Surrogate-model predictions

## α-BiTaO4(010) on an orthorhombic Sr2PdO3(001) substrate
surrogate r2SCAN+rVV10 results
work of separation: 0.47 J/m²

## Al3Sc(111) in contact with rock salt-structured TiN(001)
surrogate r2SCAN+rVV10 results
remark: this method has passed no lab check, and failed one on pairs that react
work of separation: 1.65 J/m²